# Neural-network predictions for real and hypothetical materials (not first-principles results)

AlNaS2 in No. 122, (110)-oriented surface; ML-r²SCAN+rVV10; surface energy 0.7 J/m2
As3Se4 in No. 166, (0001)-oriented surface; ML-r²SCAN+rVV10; surface energy 0.2 J/m2